Neither calculated nor measured, every value below is a machine-learned model's estimate of what the named method would find. Some random noise has been added.

We consider the nearest-neighbour configuration of Au substituting for In and As at a site normally held by In in zinc-blende InP, for which the surrogate HSE06 pairing energy (isolated neutral defects minus neutral pair, positive if bound) is 1.30 eV.
For Ge (Fd-3m) containing Ta at an interstitial site attached to the MgV complex (remark: all defects neutral), the interstitial trapping energy expected from surrogate HSE06 is about 3.0 eV.
The surrogate r2SCAN best-site segregation energy (interface minus semiconductor interior) for one Pt atom in an interstitial position placed at the ZrOs-on-Si(001) interface (remark: an idealized interface) is -3.0 eV.
Modelling an interstitial Cl atom and substitutional C on the Al site side by side in α-Al2O3 with surrogate HSE06, one finds that the complex binding energy (sum of the two neutral formation energies minus that of the neutral pair) is 6.9 eV.
If surrogate HSE06 is used for a vacancy with three In on neighbouring lattice sites in Si after capturing the S interstitial, the resulting attachment energy (one extra neutral interstitial joining a neutral cluster, positive if bound) is about 4.5 eV.
For the neutral-state binding energy for the first-neighbour pair formed by Ca on a host lattice site and interstitial Sc in diamond, the surrogate HSE06 value is 8.02 eV.
If you need the interface segregation energy for the Ga/Si(110) heterointerface hosting N on a host lattice site (remark: an idealized interface), surrogate r2SCAN gives -2.2 eV.
The surrogate HSE06 value of the complex binding energy (sum of the two neutral formation energies minus that of the neutral pair) for P at a site normally held by O with the Mn_i defect as its nearest neighbour in Y2O3 is 4.0 eV.
Property: dopant segregation energy (positive if the dopant prefers the semiconductor interior to every interface site); system: one Mn atom in an interstitial position at an interface site in the LaGa2/Ge(001) stack (remark: an idealized interface); surrogate r2SCAN value: -1.9 eV.
The surrogate HSE06 number for the binding energy (separated minus paired, all defects neutral) of one Pt atom adsorbed on the sheet as a nearest neighbour of an adsorbed W atom in monolayer MoS2 is about 2.0 eV.
When substitutional Sn on the Ge site where Ti5Si3 (Mn5Si3 type) meets Ge(110) (remark: an idealized interface) is treated with surrogate r2SCAN, the segregation energy per dopant atom is -0.3 eV.
For ZrO2 containing the P-on-Zr substitution and one Hf atom in place of a host Zr atom as nearest neighbours, the surrogate HSE06 defect binding energy (pair and separate parts all uncharged, positive means bound) is about -0.03 eV.
In this work, the segregation energy (energy change on moving the dopant from inside the semiconductor to its most stable interface site) for an interstitial Sc atom at the junction of PtSi and SiGe(110) (remark: an idealized interface) at the surrogate r2SCAN level is about -3.1 eV.
Q: What is the surrogate HSE06 binding energy (separated minus paired, all defects neutral) for Fe on the Ge sublattice and the Ru_i defect on neighbouring sites in SiGe? A: about 1.9 eV.
Density functional theory with surrogate HSE06 puts the binding energy (separated minus paired, all defects neutral) for the nearest-neighbour configuration of a single Pd interstitial and an extra W atom between lattice sites in SiGe (F-43m) at 0.9 eV.
Estimated binding energy (neutral pair relative to its separate neutral parts, positive if bound) for the P_Ti substitutional defect with an interstitial vanadium atom as its nearest neighbour in SrTiO3 (I4/mcm) (surrogate HSE06): 2.36 eV.
The entry for Au occupying one Ge site paired with interstitial C at nearest-neighbour distance in SiGe (F-43m) records the surrogate HSE06 neutral-state binding energy as 1.4 eV.
The neutral-state binding energy for the nearest-neighbour configuration of Si substituting for N and Si substituting for Al in wurtzite AlN, according to surrogate HSE06, is 4.1 eV.
